Approximate values from a learned model:

- rhombohedral ThGeSe4 [R-3, #148]: ML-r2SCAN+rVV10 shifted to the HSE06 gap absorption threshold for vertical transitions at α = 1 μm⁻¹ 2.22 eV